Estimated by a model fitted to DFT

Q: What does estimated HSE06 give for the nearest-neighbour configuration of F substituting for O and Nb occupying one Hf site in monoclinic HfO2?
A: The energy gain upon F_O(+1) + Nb_Hf(+1) → F_O–Nb_Hf(+2) is -0.31 eV.

Task: estimate the estimated HSE06 result for In occupying one Al site directly beside Fe on the Al sublattice in corundum (Al2O3).
Answer: binding energy of the complex formed via Fe_Al(-2) + In_Al(0) → Fe_Al–In_Al(-2) 0.27 eV